Learned estimates of DFT results for known or invented materials (not simulated directly)

[ML-r²SCAN] TlPt/a-SiO₂ interface (remark: a learned potential made the glass): work per unit area to separate the interface without relaxation = 0.08 J m-2
[ML-r²SCAN] LuTi on amorphous HfO2 (remark: a learned potential made the glass): work per unit area to separate the interface without relaxation = 4.09 J m-2
[ML-r²SCAN] ZrRh on amorphous Al2O3 (remark: a learned potential made the glass): work per unit area to separate the interface without relaxation = 2.92 J m-2
[ML-r²SCAN] NiZn on amorphous HfSiO4 (remark: a learned potential made the glass): work per unit area to separate the interface without relaxation = 0.62 J m-2
[ML-r²SCAN] SbNi3 on amorphous HfO2 (remark: a learned potential made the glass): work per unit area to separate the interface without relaxation = 0.59 J m-2
[ML-r²SCAN] Au₃Sr/a-HfO₂ interface (remark: a learned potential made the glass): work per unit area to separate the interface without relaxation = 1.72 J m-2
[ML-r²SCAN] crystalline Hf3TaC4 on amorphous HfSiO4 (remark: a learned potential made the glass): work per unit area to separate the interface without relaxation = 1.28 J m-2
[ML-r²SCAN] Pb₃Lu/a-HfO₂ interface (remark: a learned potential made the glass): work per unit area to separate the interface without relaxation = 1.49 J m-2
[ML-r²SCAN] crystalline Ni₃AlN₄/a-ZrO₂ interface (remark: a learned potential made the glass): work per unit area to separate the interface without relaxation = 2.07 J m-2
[ML-r²SCAN] crystalline Ta₃Ir/a-Al₂O₃ interface, interfacial oxygen 7 nm⁻² (remark: a learned potential made the glass): work per unit area to separate the interface without relaxation = 2.17 J m-2
[ML-r²SCAN] AlIn/a-ZrO₂ interface (remark: a learned potential made the glass): work per unit area to separate the interface without relaxation = 1.45 J m-2
[ML-r²SCAN] crystalline IrWC₂/a-ZrO₂ interface, interfacial oxygen 7 nm⁻² (remark: a learned potential made the glass): work per unit area to separate the interface without relaxation = 2.57 J m-2